Compound, Symmetry, Method, Predicted VBM–CBM gap [eV]
Hf2CoAl, P6_3/mmc, ML-r2SCAN, 0.00
ScTiRh, P4/nmm, ML-r2SCAN, 0.00